Values estimated by a neural network for real and hypothetical materials:

CaHfO3/Ba0.5Ca0.5Hf0.5Ti0.5O3 on K0.5Ag0.5TaO3(001) by an ML model of a dielectric-dependent hybrid + spin-orbit coupling (remark: this method failed a lab check) => barrier height for electrons going from CaHfO3 to Ba0.5Ca0.5Hf0.5Ti0.5O3 -2.00 eV
Zr [P63/mmc], Se in dilute solid solution by ML-DFT (r2SCAN) => heat of solution ΔH_sol from the pure element -1.16 eV
CaZn3W4O16 [Fm-3m] by ML-hybrid DFT (HSE06) => ε∞ 4.40
KHfO(AsO4) [Cc], (010)-oriented surface by ML-DFT (r2SCAN) => γ_surf 0.93 J/m^2
Ni31O16 [P-3m1] by ML-DFT (r2SCAN) => bulk modulus B 189 GPa
β-In0.5Ga1.5O3/β-Al1.25In0.25Ga0.5O3 on β-Ga2O3(010) by an ML model of a dielectric-dependent hybrid + spin-orbit coupling (remark: this method failed a lab check) => barrier height for electrons going from β-In0.5Ga1.5O3 to β-Al1.25In0.25Ga0.5O3 1.26 eV
bilayer InTeCl by ML-r2SCAN+rVV10 (remark: this method failed a lab check) => interfacial work of separation 0.211 J/m^2
TiOBr in bilayer form by ML-r2SCAN+rVV10 (remark: this method failed a lab check) => interfacial work of separation 0.232 J/m^2
Ca6GdSiNi4Ru2 [Pm] by ML-DFT (r2SCAN) => plasma energy 2.28 eV
SrRuF6 [P312] by ML-DFT (r2SCAN) => electron effective mass m* 30 mₑ
Cd in Cu at 550 K by ML-DFT (r2SCAN) => Gibbs free energy of grain boundary segregation -0.51 eV
Ni31Zn [I4/mmm] by ML-DFT (r2SCAN) => ΔEf 0.01 eV atom⁻¹